{"formula": "CuZr gate electrode on a-SiO₂", "xc": "ML-r2SCAN", "remark": "a learned potential made the glass; this method failed a lab check", "effective work function (EWF) [eV]": 3.8}
{"formula": "AuNi₁₀B₃", "sg": "Fm3̄m", "xc": "ML-r2SCAN", "ΔEf [eV/atom]": -0.2}
{"formula": "ZrOS(110) covered by Nd₂O₃(0001)", "xc": "ML-r2SCAN+rVV10 with HSE06 band edges", "remark": "4f levels left out", "valence-band offset (Nd₂O₃ minus ZrOS) [eV]": -1.0}
{"formula": "Pnma NiGe(001) on P4mm PbTiO3(100), fit 2", "xc": "ML-r2SCAN+rVV10", "remark": "this method failed a lab check", "work of separation [J/m2]": 1.2}
{"formula": "LiLa₃MgO₆", "sg": "R3̄c", "xc": "ML-r2SCAN", "mean linear CTE at 300 K [ppm/K]": 14}
{"formula": "Nd₃SbO₇", "sg": "Amm2", "case": "at a temperature of 300 K", "xc": "ML-r2SCAN", "lattice thermal conductivity without isotope scattering [W m-1 K-1]": 2.3}
{"formula": "Y3Hf2ScN6", "sg": "Immm", "case": "(103) surface", "xc": "an ML model of the study of adsorption in HSE06+D4 (starting from r2SCAN's structures)", "adsorption energy E_ads of H₂O calculated using HSE06 with the D4 dispersion correction [eV]": -0.9}
{"formula": "Al2Sn2Se5", "sg": "C2/c", "case": "(001) surface", "xc": "ML-r2SCAN", "VBM depth below vacuum [eV]": 5.4}
{"formula": "RbCa(CO₃)F", "sg": "P6̄m2", "xc": "ML-r2SCAN", "low-frequency dielectric constant": 7}
{"formula": "Hg₃Te₂₀Mo₉W", "sg": "P6̄m2", "xc": "ML-r2SCAN+rVV10", "ΔEf [eV/atom]": -0.2}
{"formula": "AuAlI₂Cl₂", "sg": "C2", "xc": "ML-r2SCAN+rVV10", "electron band mass [m0]": 0.7}
{"formula": "Ta₃Ir gate electrode on a-ZrO₂", "xc": "ML-r2SCAN", "remark": "a learned potential made the glass", "unrelaxed work of adhesion [J/m2]": 3.7}